## Y₅SiBi₂ [Pnma]
ML-r2SCAN meta-GGA results
estimated bandgap: 0.00 eV

## P42/mnm CoGa3(111) on R-3m B(10-11)
ML-r2SCAN+rVV10 results
remark: this method failed a lab check
ideal work of separation (W_sep): 3.12 J m⁻²

## Al11O15N [P1], S on N's site, in the growth that favours it most
ML-r2SCAN with HSE06 band edges results
remark: further charges may be stable
midgap formation energy: 1.69 eV

## AcLaInAg [R-3m], (0001) surface
ML-RPBE results
DFT (RPBE) adsorption energy for H*: -0.39 eV

## BaFe₂(As₂O₇)₂ [R3̄], (011̄2) slab, from the bulk band edges
ML-r2SCAN+U results
ionization potential: 8.27 eV

## barium zinc arsenide (BaZn₂As₂) [P3̄m1], (101̄1) slab, from the bulk band edges
ML-HSE06 hybrid DFT results
ionization potential: 3.65 eV

## a-GeO₂-TiO₂-SiO₂ (29 mol% TiO₂ and 15 mol% SiO₂, balance GeO₂)
ML-r2SCAN meta-GGA results
remark: a learned potential made the glass
static dielectric constant: 7.8

## lithium titanium selenide (LiTi₂Se₃) [R3̄c]
ML-r2SCAN+rVV10 results
estimated bandgap: 0.00 eV

## bilayer CaHI
ML-r2SCAN+rVV10 results
remark: this method failed a lab check
work of adhesion (Wad): 0.229 J m⁻²

## GaTe [P63/mmc], Sn on Te's site, in the growth that favours it most
ML-r2SCAN+rVV10 with HSE06 band edges results
remark: further charges may be stable
midgap formation energy: 1.26 eV

## LaAl₀.₅Ga₀.₅O₃/NaTaO₃ heterojunction, (001) orientation, at the in-plane lattice constant of K₀.₅Ag₀.₅NbO₃
an ML model of a dielectric-dependent hybrid with spin–orbit coupling results
remark: this method failed a lab check
conduction band offset Ec(NaTaO₃) − Ec(LaAl₀.₅Ga₀.₅O₃): -1.49 eV

## Au (111) [Fm3̄m] contact to RbDyS₂ (0001) [R3̄m]
ML-r2SCAN+rVV10 with HSE06 band edges results
remark: this method failed a lab check; 4f levels left out
electron barrier height: 2.95 eV